Approximate values from a learned model for real and hypothetical materials.

Q: What does ML-DFT-r2SCAN give for Ca2 Ni1 Ru1 Sn4 [Pca2₁]?
A: The bulk modulus B_0 is 72 GPa.

Q: What does ML-r²SCAN+rVV10 with HSE06 band edges give for Cmce Ga(001) on R-3m AgScO2(01-12) (remark: this method failed a lab check)?
A: The electron injection barrier is 1.03 eV.

Q: What does ML-DD-RSH-CAM give for the Li_Zn defect in Be5 O7 Zn2 [C2] (remark: further charges may be stable)?
A: The acceptor ionization energy (0/1-) is 2.04 eV.

Task: estimate the ML-DFT-r2SCAN result for Au13 La1 Ni22 Si2 Zn3 [Fmmm].
Answer: shear modulus μ 48.5 GPa